Estimates from a network trained on simulations for known or invented materials.

[ML-r²SCAN+rVV10 shifted to the HSE06 gap] KRb2AgO2 [#58]: refractive index at 589 nm (along c) = 1.87